BaNi<sub>2</sub>S<sub>4</sub> in P2<sub>1</sub>/m, at a temperature of 300 K by ML-DFT-r2SCAN → lattice thermal diffusivity 2.5 mm²/s
Mg2CdWO6 in P21, at 300 K by ML-DFT-r2SCAN → lattice thermal diffusivity 1.2 mm²/s
Ag2ScAlSe4 in I-4, at 300 K by ML-r²SCAN+rVV10 → lattice thermal diffusivity 0.32 mm²/s
Mg2TiSiAs4 in I-4, at 300 K by ML-r²SCAN+rVV10 → lattice thermal diffusivity 8 mm²/s
ZnBiMo<sub>3</sub>O<sub>8</sub> in P4/nnc, at a temperature of 300 K by ML-r²SCAN+U → lattice thermal diffusivity 1.7 mm²/s
Ni2YTaO6 in R3, at 300 K by ML-r²SCAN+U → lattice thermal diffusivity 2.5 mm²/s
Cu<sub>2</sub>MnSnS<sub>4</sub> (copper manganese tin sulfide) in Pmn2<sub>1</sub>, at a temperature of 300 K by ML-DFT-r2SCAN → lattice thermal diffusivity 3.3 mm²/s
Zn<sub>4</sub>Te<sub>3</sub>S in R3m, at a temperature of 300 K by ML-DFT-r2SCAN → lattice thermal diffusivity 6 mm²/s
AgBi5S8 in F-43m, at 300 K by ML-DFT-r2SCAN → lattice thermal diffusivity 0.5 mm²/s
OsLaMnSbO<sub>6</sub> in Pc, at a temperature of 300 K by ML-r²SCAN+U → lattice thermal diffusivity 0.9 mm²/s
LiSrAlF<sub>6</sub> (lithium strontium aluminum fluoride) in P2<sub>1</sub>/c, at a temperature of 300 K by ML-DFT-r2SCAN → lattice thermal diffusivity 0.6 mm²/s
Ba<sub>2</sub>Zn<sub>2</sub>As<sub>2</sub>IrF<sub>5</sub> in Cc, at a temperature of 300 K by ML-DFT-r2SCAN → lattice thermal diffusivity 0.9 mm²/s
Zn<sub>4</sub>TeS<sub>3</sub> in P-43m, at a temperature of 300 K by ML-r²SCAN+rVV10 → lattice thermal diffusivity 9 mm²/s
Cs<sub>4</sub>CdAs<sub>14</sub> in P2<sub>1</sub>/c, at a temperature of 300 K by ML-DFT-r2SCAN → lattice thermal diffusivity 0.28 mm²/s
K<sub>2</sub>Zr<sub>2</sub>Ti<sub>2</sub>O<sub>9</sub> in P-1, at a temperature of 300 K by ML-DFT-r2SCAN → lattice thermal diffusivity 1.2 mm²/s
BaSrMgTe3 in Pnma, at 300 K by ML-r²SCAN+rVV10 → lattice thermal diffusivity 1.0 mm²/s